* InAlFe2O6 in R3, No. 146: ML-r²SCAN+U me* in the ab plane 6.2 mₑ
* YMoWO6 in P-31c: ML-DFT (r2SCAN) me* in the ab plane 2.05 mₑ
* HfTe7P2Se in R-3, No. 148: ML-r²SCAN+rVV10 me* in the ab plane 0.52 mₑ
* BeZrBr6 in P-31c, No. 163: ML-r²SCAN+U+rVV10 me* in the ab plane 6.3 mₑ
* NaDyS2 in R-3m, No. 166: ML-r²SCAN+rVV10 me* in the ab plane 0.47 mₑ
* Ba2TeSe in P6_3/mmc, No. 194: ML-r²SCAN+rVV10 me* in the ab plane 0.45 mₑ
* Fr2HgPdBr6 in I4/mmm, No. 139: ML-r²SCAN+rVV10 me* in the ab plane 0.89 mₑ
* CaNaBiF6 in P4_2nm, No. 102: ML-DFT (r2SCAN) me* in the ab plane 2.16 mₑ
* K2CeF6 in P-3m1, No. 164: ML-DFT (r2SCAN) me* in the ab plane 47 mₑ
* In2CI2 in P-3m1: ML-r²SCAN+rVV10 me* in the ab plane 0.225 mₑ
* InTlWO6 in P-31c, No. 163: ML-DFT (r2SCAN) me* in the ab plane 0.44 mₑ
* CaSb2O6 in P6_3/mcm, No. 193: ML-DFT (r2SCAN) me* in the ab plane 0.38 mₑ
* Tl2CdNiF6 in I4_122, No. 98: ML-r²SCAN+U me* in the ab plane 0.82 mₑ
* FeNbWO6 in P4_2nm, No. 102: ML-r²SCAN+U me* in the ab plane 2.23 mₑ
* Cu3Cd(OH)6Cl2 in R-3m: ML-DFT (r2SCAN) me* in the ab plane 14.6 mₑ
* V2WO8 in P-3m1, No. 164: ML-DFT (r2SCAN) me* in the ab plane 0.54 mₑ
* Zn3Ga2Y12Se24 in I-4m2: ML-DFT (r2SCAN) me* in the ab plane 0.39 mₑ
* Li4ZnN2 in R-3m: ML-DFT (r2SCAN) me* in the ab plane 0.61 mₑ
* Li10Ni4O9 in P4_2/nmc, No. 137: ML-DFT (r2SCAN) me* in the ab plane 2.71 mₑ
* Rb2GaF5 in P4/mmm, No. 123: ML-DFT (r2SCAN) me* in the ab plane 0.62 mₑ
* YInGa2Br6 in R3: ML-r²SCAN+rVV10 me* in the ab plane 1.44 mₑ
* K2TlIn4Br11 in R3: ML-r²SCAN+rVV10 me* in the ab plane 1.64 mₑ
* MgZn3Cu4Ni4F24 in P4_2nm, No. 102: ML-r²SCAN+U me* in the ab plane 10.4 mₑ
* BaMgAsH in P3m1, No. 156: ML-r²SCAN+rVV10 me* in the ab plane 0.40 mₑ